A fitted model's guesses for materials that may not exist (not calculations).

With ML-HSE06 + spin-orbit coupling, we obtain for the AlP/Ga0.8125Al0.1875P heterojunction, pseudomorphic on GaAs(110) an estimated second layer's gap of 1.81 eV.

With ML-r2SCAN+rVV10 and r2SCAN, we obtain for the strontium bismuth selenide SrBi2Se4 (space group No. 166) an electron Frohlich coupling of 0.89.

With ML-r²SCAN, we obtain for Sr2RuAs (space group Amm2) an estimated band gap with spin-orbit coupling of 0.00 eV.

With ML-r2SCAN+rVV10, we obtain for amorphous Si25Ge16Te49Se10 (remark: a learned potential made the glass) a mean coordination of 2.8.

With ML-r²SCAN, we obtain for In5Sn2As5Ru3O30 (space group No. 5) an electron density of states mass of 9.1 m_e.

Calculations on the gold promethium silicide AuPmSi (space group No. 46) with ML-r²SCAN yield a unscreened plasma energy of free electrons of 2.46 eV.

With ML-r²SCAN, we obtain for Sb2(CrO4)3 (space group R-3) a distance to the next conduction band of 0.01 eV.

Calculations on the Se3Pt3Bi4(110) surface (space group No. 220) with ML-r2SCAN+rVV10 yield a tensile surface stress averaged over directions of 0.60 N/m.

With ML-r²SCAN, we obtain for ThMgAsN (space group P-1) a volume of 20.7 Å³ per atom.

With ML-r²SCAN, we obtain for Ca2NiSc4 intermetallic (space group No. 139) an interband ε2 (3 eV) of 7.28.

With ML-r²SCAN, we obtain for CaAg4Al4 intermetallic (space group No. 134) a rms Fermi velocity of 7.25 ×10⁵ m/s.

With ML-r²SCAN, we obtain for SiMn2Ga (space group No. 87) an interband ε2 (5 eV) of 10.7.

With ML-r2SCAN with HSE06 band edges, we obtain for strontium-site dysprosium in strontium calcium oxide SrCa5O6 (space group No. 12) (in the growth environment that most promotes this defect) (remark: further charges may be stable) a formation energy with Fermi level at valence band top (charge +1) of -4.24 eV.

Calculations on Mg2ZnSe3S12 (space group P1) with ML-r2SCAN+rVV10 yield a bulk over shear modulus of 1.77.

Calculations on Sc2Ti4Nb3Pd24 intermetallic (space group No. 107) with ML-r²SCAN yield a reflectance (450 nm) of 58.8 %.

Calculations on the copper palladium sulfide CuPdS2 (space group No. 53) with ML-r²SCAN yield a resistivity times mean free path along worst axis of 44.2 ×10⁻¹⁶ Ω m².

With ML-r2SCAN+rVV10 shifted to the HSE06 gap, we obtain for Cs3Rb5Pd2W3S15 (space group P1) a direct absorption at 589 nm of 0.0 per μm.

With ML-r²SCAN, we obtain for Tb3Y3InHgGe3Se (space group No. 139) a universal anisotropy index of 0.43.

Calculations on the zirconium platinum germanide ZrPtGe (space group No. 223) with ML-r²SCAN yield a distance to the next conduction band of 0.07 eV.

Calculations on Rb4AgPdBi2 intermetallic (space group No. 12) with ML-r2SCAN shifted to the HSE06 gap + spin-orbit coupling yield an onset of direct absorption at 10 per μm of 1.56 eV.

With ML-r²SCAN, we obtain for Li2Th4NpSn2S12 (space group No. 9) a cohesive energy of 5.29 eV/atom.

With ML-r²SCAN, we obtain for the rubidium palladium hydride Rb3PdH5 (space group No. 127) a vibrational free energy (298 K) of 48 meV/atom.

Calculations on La5CoIn2 intermetallic (space group No. 55) with ML-r²SCAN yield an interband ε2 (1.5 eV) of 23.9.

Calculations on FrMnICl2 (space group No. 11) with ML-HSE yield an estimated band gap with spin-orbit coupling of 4.68 eV.

With ML-r2SCAN+rVV10, we obtain for the scandium phosphide Sc5P4 (space group No. 64) a highest phonon frequency of 380 cm-1.

With ML-r²SCAN, we obtain for a neutral vanadium-site vacancy in V5Sn3 intermetallic (space group No. 193) (at the V-rich extreme) a unrelaxed formation energy of 1.19 eV.

Calculations on Y3Sn2Ge4Rh9 (space group No. 83) with ML-r²SCAN yield a vibrational free energy (100 K) of 23.8 meV/atom.

Calculations on Sc3As2Te (space group No. 164) with ML-r2SCAN+rVV10 yield a states at Fermi level of 0.278 per eV per atom.

Calculations on the nickel silver germanide Ni6AgGe (space group No. 200) with ML-r²SCAN yield an elastic constant (C11) of 261 GPa.

Calculations on half-Heusler TaRhSn (at 300 kelvin) with ML-r²SCAN yield a four phonon percent of heat carrying phonons scattering of 3.15.

With ML-r2SCAN+rVV10, we obtain for SrAc2LaTe2Se2 (space group No. 26) a cohesive energy with spin-orbit coupling of 4.93 eV/atom.

With ML-r²SCAN, we obtain for the manganese iridium aluminum boride Mn2Ir5AlB2 (space group No. 127) a daylight through a 10 nm film of 24.5 %.